Estimates, from a fitted model

At room temperature the ML-estimated forbidden gap of Cl4 Pd1 Rb2 [Cmcm] is approximately 1.83 electron-volts. At room temperature the ML-estimated forbidden gap of Li$_3$Pr$_{0.48}$Dy$_{0.52}$Sb$_2$ [P$\bar{3}$m1] is approximately 0.31 electron-volts. At room temperature the ML-estimated forbidden gap of Sn$_{0.1}$Ca$_{0.9}$Se is approximately 3.03 electron-volts. At room temperature the ML-estimated forbidden gap of Ge2 Ru1 is approximately 0.13 electron-volts. At room temperature the ML-estimated forbidden gap of Ca3Al3NbTi2O14 is approximately 4.12 electron-volts. At room temperature the ML-estimated forbidden gap of MgCd2In9Ga3S21 is approximately 2.41 electron-volts. At room temperature the ML-estimated forbidden gap of Ba$_2$Fe$_{0.1}$In$_{0.9}$TaO$_6$ is approximately 3.28 electron-volts. At room temperature the ML-estimated forbidden gap of Ag2 Te4 Zn3 is approximately 2.18 electron-volts.